Machine-learning estimates, not calculations

| Compound | System | Method | Binding energy for As_Al(-1) + Al_i(+1) → As_Al–Al_i(0) [eV] |
|---|---|---|---|
| θ-Al2O3 | As substituting for Al next to an extra, interstitial Al atom | surrogate HSE06 | 3.32 |